- a-In0.9Sm0.1O1.5/GaN interface: ML-r2SCAN with hybrid band edges (remark: a learned potential made the glass; this method failed a lab check; 4f levels left out) electron injection barrier -1.47 eV
- a-Hf2Y2O7/GaN interface: ML-r2SCAN with hybrid band edges (remark: a learned potential made the glass; this method failed a lab check) electron injection barrier 1.69 eV
- a-Be0.8Si0.2O1.2/1L-MoS2 interface: ML-r2SCAN with hybrid band edges (remark: a learned potential made the glass; this method failed a lab check) electron injection barrier 3.46 eV
- a-Zr0.7La0.3S1.85/GaN interface: ML-r2SCAN with hybrid band edges (remark: a learned potential made the glass; this method failed a lab check) electron injection barrier 0.78 eV
- amorphous Ta0.8Tm0.2O2.3 on GaN: ML-r2SCAN with hybrid band edges (remark: a learned potential made the glass; this method failed a lab check; 4f levels left out) electron injection barrier 1.42 eV
- a-Ca0.6P0.4O1.6/GaN interface: ML-r2SCAN with hybrid band edges (remark: a learned potential made the glass; this method failed a lab check) electron injection barrier 3.08 eV
- a-Sn0.7Ta0.3O2.15/Si interface: ML-r2SCAN with hybrid band edges (remark: a learned potential made the glass; this method failed a lab check) electron injection barrier -0.51 eV
- a-TiSnO4/GaN interface: ML-r2SCAN with hybrid band edges (remark: a learned potential made the glass; this method failed a lab check) electron injection barrier 0.20 eV
- a-Si0.8Y0.2O1.9/InGaSb2 interface: ML-r2SCAN with hybrid band edges (remark: a learned potential made the glass; this method failed a lab check) electron injection barrier 4.13 eV
- a-AlBO3/Ge interface: ML-r2SCAN with hybrid band edges (remark: a learned potential made the glass; this method failed a lab check) electron injection barrier 3.94 eV
- a-Zr0.9Y0.1O1.95/4H-SiC interface: ML-r2SCAN with hybrid band edges (remark: a learned potential made the glass; this method failed a lab check) electron injection barrier 0.29 eV
- a-Tm0.6P0.4O1.16N0.5/4H-SiC interface: ML-r2SCAN with hybrid band edges (remark: a learned potential made the glass; this method failed a lab check; 4f levels left out) electron injection barrier 1.58 eV